Task: estimate the ML-r2SCAN+rVV10 result for a film of orthorhombic Na2S5 (110) on cubic MgAl2O4 (110), fit 2 (remark: this method failed a lab check).
Answer: ideal work of separation (W_sep) 0.63 J/m^2

Task: estimate the ML-r2SCAN+rVV10 result for amorphous Ta68Y28Ti4 oxide (remark: a learned potential made the glass).
Answer: formation energy -3.28 eV per atom

Q: What does ML-r2SCAN+rVV10 give for amorphous magnesium aluminum oxynitride (Al/(Mg+Al) = 0.11, N/(N+O) = 0.9) (remark: a learned potential made the glass)?
A: The Young's modulus of elasticity is 117 GPa.

Q: What does ML-DFT-r2SCAN give for the (211) face of Ni3Sb (Pm-3m)?
A: The work function φ is 4.51 eV.

Task: estimate the ML-DFT-PBEsol result for Hf9MgSc2Si9 (C2/m).
Answer: ΔE_f -0.80 eV per atom

Task: estimate the ML-DFT-r2SCAN result for amorphous Zn0.45Sn0.34Ga0.21O1.45 (remark: a learned potential made the glass).
Answer: static k value 13.9

Q: What does ML-DFT-HSE06 give for Se on P's site in In5As4P (Cm) (remark: further charges may be stable)?
A: The (0/1-) charge transition level above the VBM is 1.12 eV.

Task: estimate the ML-DFT-r2SCAN result for a neutral vacancy on the O sublattice in NiDy2O4 (Pnma) (O-rich).
Answer: E_f 5.07 eV

Q: What does ML-r2SCAN+rVV10 give for CuPd (110) on LiF (110) (remark: this method failed a lab check)?
A: The separation work is 0.64 J/m^2.

Q: What does ML-DFT-r2SCAN give for K2TiF6 (P4_2/mnm) (at 300 K)?
A: The lattice thermal conductivity without isotope scattering is 0.94 W/mK.

Q: What does ML-DFT-r2SCAN give for the (110) face of AgZn2 (Fm-3m)?
A: The surface formation energy is 0.89 J/m^2.

Q: What does ML-DFT-r2SCAN give for the (100) face of CoNb (Pm-3m)?
A: The work function φ is 4.05 eV.

Task: estimate the ML-r2SCAN with HSE06 band edges result for LaSi on F-terminated diamond(111) (remark: this method failed a lab check).
Answer: electron injection barrier 0.36 eV

Q: What does ML-r2SCAN+rVV10 on a learned potential's paths give for Sr migration by the interstitial mechanism in Sr12RhNi5 (C2/m) (path: the easiest)?
A: The E_mig is 0.34 eV.

Q: What does ML-r2SCAN with hybrid band edges give for an amorphous Mg2Sc2O5/GaN gate stack (remark: a learned potential made the glass; this method failed a lab check)?
A: The electron tunneling barrier is 1.47 eV.

Q: What does ML-DFT-r2SCAN give for SrGaAsO (P6_3mc)?
A: The modulus of rigidity is 39.3 GPa.

Q: What does ML-DFT-r2SCAN give for Li6LaAs3 (P1)?
A: The ΔE_f is -0.99 eV per atom.

Q: What does ML-r2SCAN+rVV10 give for amorphous Sr0.76Zr0.15Si0.09O1.24 (remark: a learned potential made the glass)?
A: The ρ is 4.47 g cm⁻³.

Q: What does ML-DFT-HSE06 give for the (11-1) face of OS4 (C2/c) (from the bulk band edges)?
A: The ionization potential (IP) is 6.21 eV.

Q: What does ML-r2SCAN+rVV10 give for Fm-3m KF(100) on Fm-3m MgSe(100), fit 2 (remark: this method failed a lab check)?
A: The ideal work of separation (W_sep) is 0.40 J/m^2.

Q: What does ML-r2SCAN+U give for CrV2O5N (Cm)?
A: The hole effective mass is 5.1 m_0.

Task: estimate the ML-DFT-r2SCAN result for NbCo6Ge6 (P6/mmm).
Answer: ħω_p 3.00 eV

Q: What does ML-DFT-r2SCAN give for La2CoGe3Pb9 (I-4m2)?
A: The room-temperature resistivity is 106 μΩ cm.

Task: estimate the ML-DFT-HSE06 result for Mg2HgCdSe4 (I-42m).
Answer: predicted energy band gap 1.99 eV